# Machine-learning estimates for known or invented materials (not first-principles results)

We ran ML-DFT-r2SCAN on PbTh2O2 (lead thorium oxide) (No. 164) and found that its modulus of rigidity is 46.3 GPa.
We ran ML-BEEF-vdW, on RPBE's structures on a (10-14)-oriented surface of Sm3ThN4 (samarium thorium nitride) (No. 166) and found that its Cl adsorption energy (BEEF-vdW) is -2.57 eV.
We ran ML-r2SCAN+rVV10 with HSE06 band edges on Fm-3m Pd(100) on F-43m ScPtSb(110) (remark: this method failed a lab check) and found that its n-type Schottky barrier height is 0.88 eV.
When Bi2NdScO6 (bismuth neodymium scandium oxide) (No. 2) is calculated with ML-DFT-HSE06 (remark: 4f levels left out), the predicted band gap is 3.66 eV.